Estimated by a model fitted to DFT

surrogate HSE06 gives Cl incorporated on the Si sublattice next to antisite Si on the C sublattice in 4H-SiC (remark: shallow levels aren't counted) a transition level above valence band (+2/+1) of 1.07 eV.
ML-HSE06 predicts that Be incorporated on the Hf sublattice next to Y incorporated on the Hf sublattice in ferroelectric orthorhombic HfO2 (remark: shallow levels aren't counted) has a transition level above valence band (-1/-3) of 1.87 eV.
surrogate r2SCAN gives migration of the Al interstitial in monoclinic ZrO2 in P21/c, monoclinic (charge state +3) a migration barrier of 2.25 eV.